Estimates for ideal, clean interfaces

1. MoN(10$\bar{1}$0) [P6$_3$mc]/BaTiO$_3$(100) [Amm2] interface: ML-estimated r2SCAN+rVV10 (remark: this method failed a lab check: work of separation) work of separation (WoS) 2.3 J/m^2
2. CaAg(001) [Cmcm]/MgPd(111) [Pm$\bar{3}$m] interface: ML-estimated r2SCAN+rVV10 work of separation (WoS) 2.2 J/m^2
3. PtSn(10$\bar{1}$0) [P6$_3$/mmc]/BiFeO$_3$(11$\bar{2}$0) [R3c] interface: ML-estimated r2SCAN+rVV10 (remark: this method failed a lab check: work of separation) work of separation (WoS) 1.59 J/m^2
4. AgInS$_2$(101) [I$\bar{4}$2d]/GeTe(11$\bar{2}$0) [R3m] interface: ML-estimated r2SCAN+rVV10 work of separation (WoS) 0.49 J/m^2
5. YRh$_2$(111) [Fd$\bar{3}$m]/Ru(0001) [P6$_3$/mmc] interface: ML-estimated r2SCAN+rVV10 work of separation (WoS) 3.86 J/m^2
6. Na(110) on NbO(110) (niobium monoxide structure): ML-estimated r2SCAN+rVV10 (remark: this method has passed no lab check, and failed one on pairs that react) interfacial cleavage energy 1.19 J/m^2
7. P4/mmm CoPt(101) on Fm-3m LiBr(110): ML-estimated r2SCAN+rVV10 (remark: this method failed a lab check: work of separation) work of separation (WoS) 0.66 J/m^2
8. Ti$_2$GaC(0001) [P6$_3$/mmc]/ThN(100) [Fm$\bar{3}$m] interface: ML-estimated r2SCAN+rVV10 work of separation (WoS) 2.39 J/m^2